Q: What does an ML model of a dielectric-dependent hybrid with spin–orbit coupling give for the LaScO3/KTaO3 heterojunction, (001) orientation, at the in-plane lattice constant of SrHf0.5Ti0.5O3 (remark: this method failed a lab check)?
A: The electron barrier from LaScO3 into KTaO3 is -2.5 eV.

Task: estimate the ML model of a dielectric-dependent hybrid with spin–orbit coupling result for the SrxCa1−xSnO3 (x = 0.5)/KTaO3 heterojunction, (001) orientation, at the in-plane lattice constant of NaTaO3 (remark: this method failed a lab check).
Answer: electron barrier from Sr0.5Ca0.5SnO3 into KTaO3 -0.8 eV

Q: What does an ML model of a dielectric-dependent hybrid with spin–orbit coupling give for the β-(AlxGa1−x)2O3 (x = 0.25)/β-AlxIn1−xGaO3 (x = 0.75) heterojunction, (−201) orientation, at the in-plane lattice constant of β-AlIn0.25Ga0.75O3 (remark: this method failed a lab check)?
A: The electron barrier from β-Al0.5Ga1.5O3 into β-Al0.75In0.25GaO3 is 0.2 eV.

Q: What does an ML model of a dielectric-dependent hybrid with spin–orbit coupling give for β-Al1.5Ga0.5O3/β-Al0.75Ga1.25O3 on β-Ga2O3(010) (remark: this method failed a lab check)?
A: The electron barrier from β-Al1.5Ga0.5O3 into β-Al0.75Ga1.25O3 is -0.7 eV.

Q: What does an ML model of a dielectric-dependent hybrid with spin–orbit coupling give for β-Al0.75Ga1.25O3/β-Al1.5Ga0.5O3 on β-Al0.5Ga1.5O3(−201) (remark: this method failed a lab check)?
A: The electron barrier from β-Al0.75Ga1.25O3 into β-Al1.5Ga0.5O3 is 0.6 eV.

Task: estimate the ML model of a dielectric-dependent hybrid with spin–orbit coupling result for the β-(InxGa1−x)2O3 (x = 0.125)/β-(AlxGa1−x)2O3 (x = 0.75) heterojunction, (010) orientation, at the in-plane lattice constant of β-Ga2O3 (remark: this method failed a lab check).
Answer: electron barrier from β-In0.25Ga1.75O3 into β-Al1.5Ga0.5O3 1.7 eV

Task: estimate the ML model of a dielectric-dependent hybrid with spin–orbit coupling result for the β-Al1.25In0.25Ga0.5O3/β-(AlxGa1−x)2O3 (x = 0.375) heterojunction, (−201) orientation, at the in-plane lattice constant of β-AlGaO3 (remark: this method failed a lab check).
Answer: electron barrier from β-Al1.25In0.25Ga0.5O3 into β-Al0.75Ga1.25O3 -0.1 eV

Q: What does an ML model of a dielectric-dependent hybrid with spin–orbit coupling give for the β-(AlxGa1−x)2O3 (x = 0.625)/β-Al1.25In0.5Ga0.25O3 heterojunction, (010) orientation, at the in-plane lattice constant of β-Al0.5Lu0.25Ga1.25O3 (remark: this method failed a lab check)?
A: The electron barrier from β-Al1.25Ga0.75O3 into β-Al1.25In0.5Ga0.25O3 is -1.0 eV.

Q: What does an ML model of a dielectric-dependent hybrid with spin–orbit coupling give for the BaTiO3/LaScO3 heterojunction, (001) orientation, at the in-plane lattice constant of BaZr0.75Ti0.25O3 (remark: this method failed a lab check)?
A: The electron barrier from BaTiO3 into LaScO3 is 2.7 eV.

Task: estimate the ML model of a dielectric-dependent hybrid with spin–orbit coupling result for β-Ga2O3/β-AlGaO3 on β-Ga2O3(010) (remark: this method failed a lab check).
Answer: electron barrier from β-Ga2O3 into β-AlGaO3 1.1 eV

Task: estimate the ML model of a dielectric-dependent hybrid with spin–orbit coupling result for the β-Al0.5In0.25Ga1.25O3/β-AlxIn1−xGaO3 (x = 0.75) heterojunction, (001) orientation, at the in-plane lattice constant of β-Al0.25Ga1.75O3 (remark: this method failed a lab check).
Answer: electron barrier from β-Al0.5In0.25Ga1.25O3 into β-Al0.75In0.25GaO3 0.2 eV

Task: estimate the ML model of a dielectric-dependent hybrid with spin–orbit coupling result for the AgNbxSb1−xO3 (x = 0.5)/SrSnO3 heterojunction, (001) orientation, at the in-plane lattice constant of KNbO3 (remark: this method failed a lab check).
Answer: electron barrier from AgNb0.5Sb0.5O3 into SrSnO3 0.3 eV

Task: estimate the ML model of a dielectric-dependent hybrid with spin–orbit coupling result for the CaxPb1−xTiO3 (x = 0.5)/BaTixGe1−xO3 (x = 0.75) heterojunction, (001) orientation, at the in-plane lattice constant of BiSc0.25Lu0.75O3 (remark: this method failed a lab check).
Answer: electron barrier from Ca0.5Pb0.5TiO3 into BaTi0.75Ge0.25O3 -0.2 eV

Task: estimate the ML model of a dielectric-dependent hybrid with spin–orbit coupling result for the BaxSr1−xTiO3 (x = 0.5)/PbSnO3 heterojunction, (001) orientation, at the in-plane lattice constant of YLuO3 (remark: this method failed a lab check).
Answer: electron barrier from Ba0.5Sr0.5TiO3 into PbSnO3 0.1 eV

Task: estimate the ML model of a dielectric-dependent hybrid with spin–orbit coupling result for the β-(AlxGa1−x)2O3 (x = 0.375)/β-(AlxGa1−x)2O3 (x = 0.625) heterojunction, (010) orientation, at the in-plane lattice constant of β-Al0.5In0.25Ga1.25O3 (remark: this method failed a lab check).
Answer: electron barrier from β-Al0.75Ga1.25O3 into β-Al1.25Ga0.75O3 0.5 eV

Task: estimate the ML model of a dielectric-dependent hybrid with spin–orbit coupling result for the β-(AlxGa1−x)2O3 (x = 0.625)/β-(AlxGa1−x)2O3 (x = 0.75) heterojunction, (−201) orientation, at the in-plane lattice constant of β-Ga2O3 (remark: this method failed a lab check).
Answer: electron barrier from β-Al1.25Ga0.75O3 into β-Al1.5Ga0.5O3 0.2 eV